Estimates from a network trained on simulations for known or invented materials (not calculations):

We ran ML-DFT-r2SCAN on SrVO3 on top of 4H-SiC (0001) and found that its interface energy E_int is -1.9 J/m2.

We ran ML-DFT-r2SCAN on Se in Ag at 850 K and found that its free energy of grain boundary segregation is -0.3 eV.

When Zr-site Al in Ca3HfN6Zr2 (space group C2/m) (under the most favorable growth conditions for the defect) is calculated with ML-r²SCAN with HSE06 band edges (remark: further charges may be stable), the energy of defect formation with the Fermi level at the gap centre is 2.3 eV.

We ran an ML model of a dielectric-dependent hybrid+SOC on a β-Al1.5Ga0.5O3/β-AlIn0.5Ga0.5O3 heterostructure grown on β-Ga2O3(010) (remark: this method failed a lab check) and found that its hole barrier from the first layer into the second layer is -0.1 eV.